Machine-learning estimates, not calculations

Crystal & Symmetry & System & Functional & Remark & Result \\
\hline
rock-salt MgO & - & B substituting for Mg paired with interstitial Mg & ML-predicted HSE06 & - & binding energy of the complex formed via B_Mg(-2) + Mg_i(0) → B_Mg–Mg_i(-2) 4.13 eV \\
HfZrO4 & Pc & Ag occupying one Hf site adjacent to an empty Zr lattice site, an ordered alloy & ML-estimated HSE06 & shallow levels aren't counted & thermodynamic charge transition level (0/-1) from the valence band 0.89 eV \\
β-Ga2O3 & C2/m & extra, interstitial C atom beside Ge replacing a Ga atom & surrogate HSE06 & - & fixed-charge binding energy for Ge_Ga(+1) + C_i(0) + 2 e⁻ → Ge_Ga–C_i(-1) 0.18 eV \\
α-quartz SiO2 & - & Br_O-Be_i complex & ML-predicted HSE06 & - & binding energy (positive if they attract) (between neutral defects) 1.08 eV \\
wurtzite AlN & - & substitutional Be on the Al site adjacent to a single Mo atom replacing Al & estimated HSE06 & shallow levels aren't counted & 0/-1 transition level relative to the CBM (downward) 1.72 eV \\
monoclinic HfO2 & P21/c & F on O's site next to La on Hf's site & ML-predicted HSE06 & shallow levels aren't counted & thermodynamic +2/+1 level above the valence band 0.2 eV \\
silicon & - & Se-on-Si substitution directly beside Zr substituting for Si & estimated HSE06 & - & binding energy (positive if they attract) (Se_Si(+2) + Zr_Si(0) → Se_Si–Zr_Si(+2)) 0.65 eV \\
4H-SiC & - & P on the Si site next to Zn in place of one C atom & surrogate HSE06 & shallow levels aren't counted & +1/0 ionization level above the VBM 0.74 eV \\
bulk hexagonal BN & - & nearest-neighbor pair of a C_i interstitial and substitutional Zn on the B sublattice & ML-HSE06 & - & binding energy, neutral complex from neutral partners 2.54 eV \\
germanium & - & Bi on Ge's site next to interstitial K & ML-predicted HSE06 & - & energy lowering upon pairing, Bi_Ge(+1) + K_i(+1) → Bi_Ge–K_i(+2) -0.24 eV \\
In2O3 & Ia-3 & Ni_i in the +1 charge state, bixbyite & ML-estimated r2SCAN & - & migration enthalpy 0.67 eV \\
zinc-blende InP & - & vacancy left by a missing In atom directly beside Ga on the P sublattice & estimated HSE06 & - & binding energy with the Fermi level at the valence band's top 3.47 eV \\
hexagonal La2O3 & - & C atom occupying an O site paired with N in place of one O atom & estimated HSE06 & - & fixed-charge binding energy for C_O(-2) + N_O(-1) → C_O–N_O(-3) -0.25 eV \\
α-Al2O3 & R-3c & interstitial N next to a single Sn atom replacing Al & estimated HSE06 & - & binding energy associated with Sn_Al(+1) + N_i(+1) → Sn_Al–N_i(+2) -0.28 eV \\
zinc-blende CdTe & F-43m & As_Te-I_Te complex & ML-HSE06 & - & binding energy at E_F = the conduction band's bottom 0.37 eV \\
wurtzite GaN & P63mc & first-neighbour pair formed by the K_Ga substitutional defect and the Ta_Ga substitutional defect & ML-HSE06 & - & binding energy (positive if they attract) (K_Ga(-2) + Ta_Ga(+2) → K_Ga–Ta_Ga(0)) 1.99 eV \\
zinc-blende GaAs & - & complex of boron in place of one gallium atom and molybdenum at a gallium site & ML-predicted HSE06 & shallow levels aren't counted & thermodynamic charge transition level (+1/0) from the valence band 0.74 eV \\
cubic ZnTe & - & complex of the As-on-Te substitution and P substituting for Te at nearest-neighbour separation & ML-HSE06 & shallow levels aren't counted & distance of the 0/-2 level below the conduction band 1.79 eV \\
Sc2O3 & - & Ba_Sc-V_Sc pair in charge state -4, bixbyite & surrogate r2SCAN & - & migration energy 2.8 eV \\
hafnon, HfSiO4 & - & first-neighbour pair formed by Nb occupying one Si site and substitutional Ga on the Si site & ML-estimated HSE06 & - & binding energy (positive if they attract) (between neutral defects) 4.29 eV \\
beta-Si3N4 & P63/m & oxygen replacing a nitrogen atom beside gallium on the silicon site & ML-estimated HSE06 & - & binding energy (positive if they attract) (between neutral defects) 4.87 eV \\
2H-MoS2 & P63/mmc & Re on Mo's site next to interstitial F & ML-predicted HSE06 & - & binding energy (positive if they attract) (Re_Mo(+1) + F_i(-1) → Re_Mo–F_i(0)) 0.35 eV \\
BAs & F-43m & Ta migration by the vacancy mechanism, zinc-blende, on B's site, paired with a vacancy of B, charge -1 & ML-predicted r2SCAN & - & migration barrier 3.74 eV \\
tetragonal SrTiO3 & I4/mcm & C_Ti-Mo_Ti pair & ML-predicted HSE06 & - & defect-pair binding energy for C_Ti(+1) + Mo_Ti(+2) → C_Ti–Mo_Ti(+3) 0.07 eV \\